ML-DFT-r2SCAN predicts that the (102) Cd3CoSe4 surface (space group I-42m, No. 121) has an ionization potential of 5.8 eV. an ML model of the study of adsorption in HSE06+D4 (starting from r²SCAN's structures) gives the (107) Sc4Sn2C surface (space group I4/mmm, No. 139) an adsorption energy of fluorine from HSE06 with the D4 dispersion correction of -2.8 eV. ML-DFT-r2SCAN gives a neutral calcium vacancy (VCa) in CaMgZn (space group P-62m, No. 189) (calcium-rich environment) a formation energy of 1.9 eV. ML-DFT-r2SCAN gives a lanthanum monogermanide/zinc selenide (001) Schottky contact an interface energy E_int of -1.3 J m-2. ML-r²SCAN+rVV10 with HSE06 band edges predicts that the titanium aluminide (101)–B-type pentoxide-type tantalum pentoxide (110) interface has a Schottky barrier to the conduction band of 0.8 eV. ML-DFT-r2SCAN gives the Ga3Nb/alumina interface (remark: a learned potential made the glass) a work per unit area to separate the interface without relaxation of 0.7 J m-2. ML-r²SCAN+rVV10 predicts that melt-quenched amorphous Te0.34Se0.3As0.21Sb0.15 (remark: a learned potential made the glass) has a mass density ρ_m of 5.2 g/cm^3. ML-r²SCAN with HSE06 band edges predicts that Nd on Mg's site in Mg2Ge (space group Fm-3m) (remark: further charges may be stable; 4f levels left out) has a (0/-1) CTL above the VBM of 0.7 eV. ML-DFT-r2SCAN gives CoNi3Si6P2 (space group R-3m, No. 166) a formation energy of -0.4 eV atom⁻¹. ML-HSE06 with spin–orbit coupling gives Al0.3125Ga0.6875N/ZnO on GaN(10−10) (remark: this method failed a lab check) a CBM of ZnO relative to Al0.3125Ga0.6875N of -0.7 eV. ML-DFT-r2SCAN gives BaMn2P2 (space group I4/mmm) (remark: without LO-TO splitting) a highest optical phonon frequency at Γ of 308 1/cm. ML-r²SCAN+rVV10 gives Cu3NbS2Se2 (space group Cmm2, No. 35) (T/K = 300) an isotopically pure lattice thermal conductivity of 6 W/m·K. ML-r²SCAN+rVV10 with HSE06 band edges gives Sb on Sn's site in Mg2Sn2As3P (space group C2) (in the growth that favours it most) (remark: further charges may be stable) a defect formation energy E^f for a mid-gap Fermi level of 0.9 eV. ML-r²SCAN+rVV10 with HSE06 band edges gives the ML WSSe (S side down)/titanium nitride (100) interface (remark: this method failed a lab check) a Schottky barrier to the conduction band of 0.1 eV. ML-r²SCAN on a learned potential's paths gives scandium vacancy (V_{Sc}) diffusion in Sc20Zn3B6 (space group Fm-3m, No. 225) (path: the easiest) a migration barrier of 0.9 eV. ML-DFT-r2SCAN predicts that Ga10Ag3As6PS6 (space group P21) has an electronic dielectric permittivity ε_el (r2SCAN meta-GGA) of 9.